Estimates, from a fitted model

Columns: ML-estimated lattice constant c [ångströms]; ML-estimated atomic volume [Å³]
Cs2B2PbO6Cl2 (#141): 13.82, 19.45
Sm2Zr2O5Se2 (I4/mmm): 18.28, 17.25
Sb0.92Bi0.08O3 (#193): 10.07, 12.42
AgSc0.92Te0.08O2 (R-3m): 21.32, 13.86
Mn0.23Zn0.77TiO3 (#148): 11.44, 10.74
Ho2HfSi3 (P-62c): 5.46, 19.58
TbP2Au2 (#139): 10.64, 18.74
PTiGdO6 (#136): 7.47, 11.97
Br6Cs2DyLi (I4/mmm): 13.27, 34.0
S4Ir (#142): 9.85, 18.35
Zr2PS (P63/mmc): 12.55, 18.08
InPb2 (#140): 7.99, 28.6
Mo1.3Mn3.7SiB2 (#140): 9.33, 10.73
CsFe3H6Se2O14 (#166): 16.44, 11.44
K3TiF7 (#127): 6.88, 16.28
YBi4Pd2 (#139): 9.67, 24.9